At the ML-HSE06 level, the (010) facet of HgN (Pbca, no. 61) (from the bulk band edges) shows an IP of 5.21 eV.
According to ML-r2SCAN, Mn2YCP (P6/mmm, no. 191) has an estimated VBM–CBM gap of 0.00 eV.
According to ML-r2SCAN+rVV10, Mg2NaRbAs2 (P4mm, no. 99) has a shear elastic modulus of 19.7 GPa.
At the ML-r2SCAN+rVV10 level, the (0001) facet of MgRb2Se2 (R-3m, no. 166) shows a specific surface energy of 0.22 J/m^2.